Estimated by a model fitted to DFT

compound  system  theory  remark  transition level above valence band (0/-1) [eV]
m-ZrO2  Cl-Hf pair (Cl_O–Hf_Zr)  estimated HSE06  shallow levels aren't counted  5.03